Note: every value here is a machine-learned estimate of the named method's result; none was calculated or measured. Some random noise has been added.

Checked the ML-predicted HSE06 binding energy for neutral pair from neutral constituents (positive = bound) for an In atom occupying a Ti lattice site adjacent to a La atom occupying a Ti lattice site (In(Ti)–La(Ti)) in rutile titania (P42/mnm) and got 0.2 eV.
The work of separation (relaxed, with the impurity staying on whichever surface gives the lower energy) for a layer of Y(0001) on a substrate of TaN(10-11) (ε-TaN type) with nitrogen at 0.83 monolayer coverage sandwiched between them (remark: not checked against measurements), according to ML-predicted r²SCAN, is 1.7 J/m^2.
ML-predicted r²SCAN predicts the segregation energy per atom (most stable interface position minus a position inside the semiconductor) for an interface between LaGa2 and Si(001) containing substitutional zinc on the Si site (remark: an idealized interface) to be -2.22 eV.
For reference, the ML-predicted r2SCAN+rVV10 work of separation (relaxed separated slabs minus the joined interface, per unit area, with the impurity on its preferred side) for the Cd(0001)/M′-fergusonite-structured YTaO4(-111) junction incorporating 10.8 fluorine atoms per square nanometre (remark: this method failed a lab check: a work of adhesion's change between two substrates) is 1.1 J/m^2.
The table lists the ML-predicted HSE06 pairing energy (> 0 is attractive) for neutral pair from neutral constituents for a pair made of substitutional Br on the O site and the C interstitial in corundum (Al2O3) as 3.4 eV.
Q: What is the ML-predicted HSE06 overall cluster binding energy (all species neutral, positive when more stable than the fully separated parts) for a vacancy with two B and two Te on neighbouring lattice sites in diamond cubic Si (Fd-3m)? A: 7.3 eV.
This section concerns a vacancy of S next to Ga on W's site in 2H-WS2 (P63/mmc), whose binding energy Eb (neutral defects, isolated defects minus complex) in ML-predicted HSE06 is 1.4 eV.
Using ML-predicted HSE06, we find that the trapping energy (energy released when the neutral cluster binds one more neutral interstitial) for the complex formed when the Ni_i defect joins the dopant-decorated vacancy NV in diamond cubic Si (Fd-3m) is about 3.0 eV.
If you need the complex binding energy (positive = bound) for neutral defects for C on Si's site next to interstitial Li in beta-Si3N4 (P63/m), ML-predicted HSE06 gives 1.4 eV.
Using ML-predicted HSE06, we find that the binding energy (drop in energy from two distant neutral defects to one neutral pair) for a single palladium adatom as a nearest neighbour of a single antimony atom replacing Se in MoSe2 monolayer is 1.90 eV.
Modelling Cu(001) in contact with Fe2P-structured Pd2Si(11-21) across an interface containing 14.1 chlorine atoms per square nanometre (remark: this method has passed no lab check, and failed one on pairs that react) with ML-predicted r2SCAN+rVV10, one finds that the relaxed work of adhesion is 2.2 J/m^2.
We report the ML-predicted HSE06 pair binding energy (neutral defects, positive means attraction) for the Re–Zn complex (Re_{Si}–Zn_{Si}) in zinc-blende Si0.5Ge0.5 (compositionally ordered alloy) as about 0.84 eV.
We report the ML-predicted HSE06 complex binding energy for neutral pair from neutral constituents (isolated defects minus complex) for a vacancy of In next to Sr on In's site in InGaZnO4 (P2/m, an ordered alloy) as -0.6 eV.
As for a pair made of a substitutional Se atom and Pt at an interstitial site in diamond-cubic Ge (Fd-3m, no. 227), the complex binding energy for neutral defects (positive if bound) with ML-predicted HSE06 comes out at 0.7 eV.
